To the reader: each result here is what a machine-learned model estimates the named functional would give, not a calculation or measurement. Some random noise has been added.

For reference, the estimated r2SCAN dopant segregation energy (best interface site relative to the semiconductor interior, negative if the interface is preferred) for a single As atom replacing Ge at the interface of amorphous La2O3 on Ge(001) (remark: an idealized interface; a learned potential made the glass) is -0.43 eV.
The predicted relaxed separation work for an interface holding 8.2e14 S atoms per square centimetre between Ag(001) and Ti-ended Ti2SC(0001) (211 MAX structure) (remark: not checked against measurements), using estimated r2SCAN, is 0.8 J/m2.
Next is Sn(100) in contact with fluorite-type CaF2(111) across an interface containing 7.9e14 atoms/cm² of Al (remark: not checked against measurements), where estimated r2SCAN puts the impurity-modified work of separation at about 0.4 J/m².
Question: For a defect pair in Ge (Fd-3m) with one Sn atom in place of a host Ge atom next to an interstitial Fe atom, what is the binding energy (cost of moving the two defects far apart, all species neutral) in estimated HSE06? Answer: about 0.3 eV.
Based on estimated HSE06, the complex binding energy (sum of the two neutral formation energies minus that of the neutral pair) for the first-neighbour pair formed by an extra Cr atom between lattice sites and the Cu-on-La substitution in rhombohedral LaAlO3 is estimated at 6.75 eV.
In the case of the Ni_i defect sitting between the RhSb (relaxed from COD 9009911) film and the Si(001) surface (remark: an idealized interface), the segregation energy (best interface site versus semiconductor bulk, negative values favour pile-up) from estimated r2SCAN is -1.9 eV.
If you need the relaxed work of separation (cost per unit area of detaching the film, with the impurity on the more favourable face) for a layer of Pd(111) on a substrate of PtCoO2(01-12) (delafossite structure) with F impurities at 7.7e14 cm⁻² sandwiched between them (remark: this method has passed no lab check, and failed one on pairs that react), estimated r2SCAN+rVV10 gives 2.1 J/m2.
